barium calcium gallium selenide BaCa₂Ga₆Se₁₂ (P-6) by ML-r2SCAN -> maximum e33 over all directions 0.1 C/m²
ScAlN2 (P63mc) by ML-r2SCAN -> maximum e33 over all directions 2.5 C/m²
Fe₂CS₃ (I-42d) by ML-r2SCAN -> maximum e33 over all directions 0.1 C/m²
CsSmGeS₄ (P2₁2₁2₁) by ML-r2SCAN+rVV10 and r2SCAN -> maximum e33 over all directions 0.0 C/m²
YSeF (P-6m2) by ML-r2SCAN -> maximum e33 over all directions 0.7 C/m²
Gd(HCO₂)₃ (R3m) by ML-r2SCAN -> maximum e33 over all directions 0.4 C/m²
tantalum vanadium oxide Ta₄VO₁₂ (P1) by ML-r2SCAN+U and HSE06 -> maximum e33 over all directions 2.7 C/m²
Rb2Ga2SnAu2Se5S2 (Cm) by ML-r2SCAN+rVV10 and r2SCAN -> maximum e33 over all directions 0.2 C/m²
BCo(MnO₃)F₂ (P6₃) by ML-r2SCAN+U and HSE06 -> maximum e33 over all directions 0.3 C/m²
CaGe₃S₄ (Pm) by ML-r2SCAN+rVV10 and r2SCAN -> maximum e33 over all directions 1.1 C/m²
indium aluminum phosphide In₂AlP₃ (Cc) by ML-r2SCAN+rVV10 and r2SCAN -> maximum e33 over all directions 0.0 C/m²
Nd2ScAlAs4 (P-43m) by ML-r2SCAN -> maximum e33 over all directions 0.6 C/m²